Approximate values from a learned model (not first-principles results).

Formula & Method & Remark & Result \\
\hline
amorphous S93Mg7 oxynitride with 29% N & ML-DFT (r2SCAN) & a learned potential made the glass & formation energy -1.59 eV per atom \\
Cu(001)/MoSi-terminated A15-structured Mo$_3$Si(001) interface & ML-r2SCAN+rVV10 & this method failed a lab check & work of separation W$_{sep}$ 3.51 J/m2 \\